{"compound": "monoclinic Pd3Ge", "space_group": "C2/m", "system": "(110)-oriented surface", "method": "ML-RPBE", "adsorption energy of OH by RPBE [eV]": 0.5}
{"compound": "hexagonal Y10Pb3Sn3", "space_group": "P-62m", "system": "(10-10)-oriented surface", "method": "an ML model of the study of adsorption in HSE06+D4 (starting from r2SCAN's structures)", "adsorption energy of CH3 by HSE06+D4 [eV]": -0.4}